Rough figures, taken from calculations and perturbed at random

crystal	space group	system	functional	remark	result
monoclinic HfZrO4	Pc, #7	Sr_{Hf}, compositionally ordered alloy	approximate HSE06	-	(2-/0) CTL below the CBM 4.56 eV
AlN	-	Sc_{Al}-Y_{Al} associate	approximate HSE06	-	(1-/0) CTL below the CBM 0.04 eV
alpha-quartz SiO2	P3221	B on Si's site next to Sn on Si's site	approximate HSE06	the host may rearrange around B_Si–Sn_Si(-3); B_Si–Sn_Si(-3) may not be converged	(3-/1-) CTL below the CBM 1.21 eV
monoclinic HfO2	P21/c	S on O's site next to a vacancy of O	approximate HSE06	S_O–v_O(+8) is lower with its parts further apart; S_O–v_O(+8) has rearranged away from the named sites; S_O–v_O(+8) may not be converged; S_O–v_O(+6) is lower with its parts further apart; S_O–v_O(+6) has rearranged away from the named sites; S_O–v_O(+6) may not be converged; the host may rearrange around S_O–v_O(+6); the host may rearrange around S_O–v_O(+8); a level of S_O–v_O may be missing	(6+/8+) CTL below the CBM 4.81 eV
beta-Ga2O3	C2/m	Be on Ga's site next to Be on Ga's site	approximate HSE06	-	(2-/1-) CTL below the CBM 3.12 eV
β-Si3N4	-	Ti_{Si}-H_{i} associate	approximate HSE06	-	(0/1+) CTL below the CBM 2.97 eV
alpha-Al2O3	R-3c	Ga on Al's site	approximate HSE06	some electrons of Ga_Al(-2) may be the host's own	(2-/0) CTL below the CBM 0.75 eV